Machine-learning estimates, not calculations

crystal, method, remark, work of separation [J/m²]
Fm-3m Na2S(110) on P63/mmc GaS(0001), estimated r²SCAN+rVV10, -, 0.27
cubic LaPt2(100)/fcc Al(100) stack, estimated r²SCAN+rVV10, -, 3.24
cubic Si(110)/cubic BaO(100) stack, estimated r²SCAN+rVV10, -, 1.1
antiperovskite Ti3AlN(100)/cubic YSb(100) stack, estimated r²SCAN+rVV10, -, 1.51
cubic LaCd(111)/cubic Ir(111) stack, estimated r²SCAN+rVV10, -, 3.42
CsCl-type NdCd(100)/rhombohedral BiI3(0001) stack, estimated r²SCAN+rVV10, this method failed a lab check: work of separation, 1.41
wurtzite-type AlN(11−20)/Zn(0001) interface, estimated r²SCAN+rVV10, this method failed its lab check, 1.27
cubic NiAl(110)/tetragonal Co2B(110) stack, estimated r²SCAN+rVV10, -, 4.09
cubic SrHg(111)/hexagonal Ho(0001) stack, estimated r²SCAN+rVV10, -, 1.96
orthorhombic CaCl2(100)/orthorhombic SrH2(011) stack, estimated r²SCAN+rVV10, -, 0.78
delafossite PtCoO2(01-12)/tetragonal AgLaOS(102) stack, estimated r²SCAN+rVV10, this method failed a lab check: work of separation, 1.18
tetragonal TiAl(101)/orthorhombic IrGe(011) stack, estimated r²SCAN+rVV10, -, 3.25
P4/nmm BiOF(001) on Pnnm FeAs2(101), estimated r²SCAN+rVV10, -, 0.51
tetragonal Zr5Te4(110)/orthorhombic PbBr2(101) stack, estimated r²SCAN+rVV10, this method failed a lab check: work of separation, 0.55
orthorhombic PdGe(101)/cubic ScSe(100) stack, estimated r²SCAN+rVV10, -, 1.53
cubic LaCd(110)/hexagonal Zr(0001) stack, estimated r²SCAN+rVV10, -, 2.35
hexagonal Nb2AlC(0001)/cubic AlP(100) stack, estimated r²SCAN+rVV10, this method failed a lab check: work of separation, 3.24
Fd-3m ZrW2(111) on P42/mnm ZnSb2O6(101), estimated r²SCAN+rVV10, this method failed a lab check: work of separation, 4.33
hexagonal GaN(10-10)/wurtz-stannite AgCd2GaS4(110) stack, estimated r²SCAN+rVV10, -, 0.89
I4/mcm Fe2B(001) on Fm-3m NaF(100), estimated r²SCAN+rVV10, this method failed a lab check: work of separation, 0.34
fcc Ni(110)/cubic BaSnO3(110) stack, estimated r²SCAN+rVV10, this method failed a lab check: work of separation, 2.18
cubic Cs2TeCl6(110)/cubic Ge(111) stack, estimated r²SCAN+rVV10, -, 0.48
cubic ZrRh3(111)/hexagonal Nd(0001) stack, estimated r²SCAN+rVV10, -, 3.44
hexagonal Mg(10-10)/monoclinic HfO2(111) stack, estimated r²SCAN+rVV10, this method failed a lab check: work of separation, 0.82
Pm-3m FeNi3(111) on Pnnm Pd2B(101), estimated r²SCAN+rVV10, -, 3.79
pyrochlore Bi2Ir2O7(110)/tetragonal K2PtCl4(201) stack, estimated r²SCAN+rVV10, this method failed a lab check: work of separation, 0.84
cubic CoSi2(111)/hexagonal YCu5(10-10) stack, estimated r²SCAN+rVV10, -, 2.95
hexagonal Pt2Ge(11-21)/cubic VH2(111) stack, estimated r²SCAN+rVV10, -, 2.31
body-centered tetragonal In(101)/rhombohedral Fe2O3(0001) stack, estimated r²SCAN+rVV10, this method failed a lab check: work of separation, 1.36
hexagonal WC(10-10)/tetragonal MnF2(100) stack, estimated r²SCAN+rVV10, this method failed a lab check: work of separation, 0.63
Fm-3m TaC(100) on P212121 BaGeO3(001), estimated r²SCAN+rVV10, this method failed a lab check: work of separation, 0.82
orthorhombic Co2Si(101)/tetragonal WSi2(001) stack, estimated r²SCAN+rVV10, -, 4.81